Values estimated by a neural network for possibly hypothetical materials

Task: estimate the ML-r2SCAN meta-GGA result for Mn in Ni at 850 K.
Answer: free energy of solute segregation to grain boundaries -0.2 eV

Task: estimate the ML-r2SCAN meta-GGA result for tetragonal Ag1 Co1 F4 in P4/mmm, #123.
Answer: ε_s 10

Q: What does ML-r²SCAN+rVV10 give for the Li (110)–rock salt-structured BaO (001) interface (remark: this method failed a lab check)?
A: The interfacial work of separation is 0.7 J/m^2.

Q: What does ML-r2SCAN meta-GGA give for tetragonal H5 Mn1 Rb2 in P4/mmm, #123?
A: The hole effective mass is 1.1 mₑ.

Q: What does ML-r2SCAN meta-GGA give for the (100) tetragonal Fe1 Li2 Sn1 Te4 surface in I-42m, #121 (from the bulk band edges)?
A: The VBM depth below vacuum is 5.4 eV.

Task: estimate the ML-r2SCAN meta-GGA result for a Co/InAs (100) Schottky junction.
Answer: γ_int 1.7 J/m^2

Q: What does ML-r²SCAN with hybrid band edges give for amorphous Hf0.9Be0.1O1.9 on Si (remark: a learned potential made the glass; this method failed a lab check)?
A: The conduction band offset (insulator relative to the semiconductor) is 1.6 eV.

Q: What does ML-r²SCAN+rVV10 give for triclinic C14H28Ca2N4O24 in P-1, #2?
A: The shear modulus μ is 11 GPa.

Task: estimate the ML-r²SCAN+rVV10 with HSE06 band edges result for BaWO4 (101) [I4_1/a] on Y6WO12 (10-11) [R-3], fit 2.
Answer: valence band offset (film relative to the substrate) -1.1 eV

Task: estimate the ML-HSE06 + spin-orbit coupling result for the AlxGa1−xAs (x = 0.5625)/In0.125Al0.5Ga0.375As heterojunction on GaAs(001) (remark: this method failed a lab check).
Answer: conduction band offset (second layer relative to the first layer) 0.0 eV

Task: estimate the ML-r2SCAN meta-GGA result for MnCo3Zn in Cmcm.
Answer: estimated bandgap 0.0 eV

Q: What does ML-r2SCAN meta-GGA give for CsLiMgS2 in I-4m2?
A: The ion-clamped dielectric constant (r²SCAN) is 3.7.